Wherever a method is named below, the value is a machine-learned estimate of what it would give, not a calculation or measurement. Some random noise has been added.

The entry for a vacancy–Cl defect pair ($\mathrm{V_{O}}$–$\mathrm{Cl_{i}}$) in rutile GeO$_2$ records the ML-DFT-HSE06 binding energy E$_b$ for neutral defects (energy released on pairing) as 7.8 eV.
Modelling vanadium on Ti's site next to interstitial vanadium in rutile TiO2 (P42/mnm) with ML-DFT-HSE06, one finds that the binding energy E$_b$ for neutral defects (energy cost of separating the pair) is 1.0 eV.
What does ML-DFT-HSE06 give for the binding energy (positive if they attract) (between neutral defects) of a vacant O site neighboring Mg on the La site in A-lanthanum(III) oxide? 3.8 eV.
If ML-DFT-HSE06 is used for a carbon-on-oxygen substitution complexed with a silicon-on-oxygen substitution in anatase titanium dioxide, the resulting pairing energy for neutral defects (positive means attraction) is 1.6 eV.
Estimated binding energy (positive if they attract) (between neutral defects) for Si on the Se site complexed with a Sc interstitial in zinc blende ZnSe (F4̄3m) (ML-DFT-HSE06): about 3.56 eV.
Note on nickel at an interstitial site adjacent to copper at an interstitial site in cubic SZn: binding energy (positive if they attract) (between neutral defects) with ML-DFT-HSE06 is 1.0 eV.
For Se at the F position complexed with Re at the Ca position in cubic CaF2, the binding energy E_b (positive if bound) for neutral pair from neutral constituents at the ML-DFT-HSE06 level of theory is about 6.21 eV.
What does ML-DFT-HSE06 give for the E_b (energy released on pairing) for neutral defects of a nearest-neighbor Na_In–Al_i pair in bixbyite indium(III) oxide (Ia-3)? about 5.1 eV.
Q: What is the ML-DFT-HSE06 E_bind (positive if bound) for neutral defects for Cu on B's site next to Fe on B's site in cubic BAs (F-43m)? A: 0.6 eV.
For Ga on Ti's site next to Si on O's site in anatase TiO2 (I41/amd), the ML-DFT-HSE06 complex binding energy for neutral defects (positive if bound) is 0.32 eV.
Our ML-DFT-HSE06 estimate of the E_bind (neutral defects, positive means attraction) for interstitial Cr next to interstitial Ru in cubic BAs (F-43m) is 1.1 eV.
Estimated pairing energy for neutral pair from neutral constituents (energy cost of separating the pair) for the silver–lithium complex (AgAl–LiAl) in zinc-blende aluminium arsenide (F-43m) (ML-DFT-HSE06): 0.23 eV.
Result for one Zr atom in place of a host W atom directly beside the As-on-W substitution in 1L WSe2, ML-DFT-HSE06 level, neutral-pair binding energy: 1.1 eV.
The ML-DFT-HSE06 data give the binding energy (positive if they attract) (between neutral defects) for a complex of an oxygen monovacancy and hafnium-site nickel in hafnium(IV) silicate (I4₁/amd) as 5.2 eV.
With ML-DFT-HSE06, the association energy for neutral pair from neutral constituents (energy released on pairing) for a Mo–Cu defect pair (Mo_i–Cu_Al) in θ-alumina (C2/m, #12) is 6.95 eV.
ML-DFT-HSE06 predicts the binding energy Eb (positive means attraction) for neutral defects for a vacancy of In next to Hf on In's site in InGaZnO4 (P2/m, an ordered alloy) to be 2.2 eV.
[ML-DFT-HSE06] The association energy (positive means attraction) for neutral defects for the complex formed by an interstitial palladium atom and an interstitial platinum atom in beta-gallium sesquioxide (C2/m) is 1.7 eV.
